Calculated results with some random noise added

Q: What does approximate HSE06 give for Si on the Hf sublattice with substitutional Ca on the Hf site as its nearest neighbour in monoclinic HfO2 (remark: the host may rearrange around Ca_Hf–Si_Hf(0); the host may rearrange around Ca_Hf(0))?
A: The neutral binding energy is 1.23 eV.